Estimates, from a fitted model

For each compound: ML-estimated C_44 [GPa]; ML-estimated mean atomic volume [Å³]; ML-estimated Debye temperature θ_D [kelvins]; ML-estimated Young's modulus E [GPa]
Ce3 Mg2 Mn3 Si7 | 63 18.00 370 151
TaN0.7452F0.0648O0.13 (P-62m) | 122 11.71 380 359
I2 Mg1 O15 Sc6 | 59 12.66 480 144
EuAl3.4Ga0.6 | 39.9 21.1 340 91
P1 Rb3 | 4.40 40.6 140 14.0
Ta0.6Mo0.4 | 61 16.96 300 202
Cl6 Ge1 Rb2 (Fm-3m) | 8.5 27.2 170 16.9
Ag0.96Pb0.04 | 35.6 17.45 210 81
B2 C1 Ce1 Fe2 (I4/mmm) | 94 11.29 510 247
Ni0.96Au0.04 | 120 11.15 430 207
Cu2 Zr1 | 42.7 15.29 310 119
Br15 Cs4 Na2 Sc2 Yb1 | 7.6 34.7 140 21.3
ScGa8Ge4 | 28.9 18.41 280 88
KCl0.8H0.2 | 7.4 28.9 240 23.8
In1 Ti1 | 79 19.11 340 149
GeMg0.35Nb0.65O3 | 29.5 13.74 390 99